Estimates, from a fitted model

# ML-estimated relative permittivity; ML-estimated bulk modulus B [GPa]; ML-estimated band gap [electronvolts]; ML-estimated θ_D [K]
TiGeO4 = 33.3, 215, 3.48, 675
Ca5TaNb3O15 [P-3m1] = 37.8, 132, 4.03, 482
Li₂.₉₅Cs₀.₀₅SbB₀.₀₅₉O₄.₀₈₉ = 10.1, 86, 4.53, 517
Sr2Sm2V4O11 = 21.8, 150, 1.00, 468
Ba3MnNb1.9Ta0.1O9 = 46.0, 140, 2.53, 418
NdZrSbO₆ = 17.8, 145, 4.21, 454
InAu₃O₆ = 10.6, 130, 1.86, 289
LiNbCaO4 = 14.2, 91, 4.74, 488
Nd₂CoInS₆ = 18.9, 79, 1.03, 290
Dy₄H₃CO₉ = 13.0, 112, 5.21, 385
Ca12Cu5.61Be11.39O29 [F-43m] = 10.6, 117, 2.68, 554
IO4ReSr = 8.4, 29.8, 2.65, 198
K2LiAsO4 = 7.3, 38.9, 5.43, 330
Tb₂Pt₂O₇ = 13.2, 214, 1.88, 405
Sr2SbIrO6 = 14.1, 168, 2.18, 369
Ge₃As₂ = 26.3, 49.7, 0.78, 298